Compound	Space group	System	Method	Remark	(0/−1) level relative to the valence band maximum [eV]
Zn2Ge2AsP3	C2	Li incorporated on the Zn sublattice	ML-r2SCAN with HSE06 band edges	further charges may be stable	0.01
GeSeS	P21/c	Pt incorporated on the Ge sublattice	ML-hybrid DFT (HSE06)	further charges may be stable	1.62
In4As3P	P-43m	C incorporated on the P sublattice	ML-hybrid DFT (HSE06)	further charges may be stable	0.03
Y2W4O15	P21/c	Cl incorporated on the O sublattice	ML-hybrid DFT (HSE06)	further charges may be stable	5.15
Na2BiInSe4	P2/c	Li on Na's site	ML-r2SCAN+rVV10 with HSE06 band edges	further charges may be stable	1.13
Ga2TeSe2	I41md	Na incorporated on the Te sublattice	ML-r2SCAN+rVV10 with HSE06 band edges	further charges may be stable	1.34
MgSiAs2	I-42d	Ni incorporated on the Mg sublattice	ML-r2SCAN with HSE06 band edges	further charges may be stable	1.05
ScS3	P21/m	N incorporated on the S sublattice	ML-hybrid DFT (HSE06)	further charges may be stable	1.08
Li4US5	I4/m	U-site vacancy	ML-r2SCAN with HSE06 band edges	further charges may be stable	1.32
AgCd2BSe4	I-42m	antisite Cd on the B sublattice	ML-r2SCAN with HSE06 band edges	further charges may be stable	0.25
BaMo4O8(PO4)2	I-42m	K incorporated on the Ba sublattice	ML-hybrid DFT (HSE06)	further charges may be stable	1.06